Surrogate-model predictions

Cmc21 SrBi2Ta2O9(100)/Pm-3m PbTiO3(100) interface
functional: ML-estimated r2SCAN+rVV10
interfacial work of separation: 1.63 J/m2

Pnnm NiSb2(101)/P-31m Ta2N(0001) interface
functional: ML-estimated r2SCAN+rVV10
interfacial work of separation: 3.16 J/m2